{"formula": "In2CoO5", "sg": "P1", "xc": "ML-r2SCAN+U", "predicted band gap [eV]": 0.73}
{"formula": "BaTa3Be13Zn3Ni3", "sg": "P-4m2", "xc": "ML-r²SCAN", "predicted band gap [eV]": 0.00}
{"formula": "Li2ZnO2", "sg": "P63/mmc", "xc": "ML-r2SCAN+rVV10", "predicted band gap [eV]": 2.44}
{"formula": "Hf2ZnN", "sg": "P63/mmc", "xc": "ML-r²SCAN", "predicted band gap [eV]": 0.00}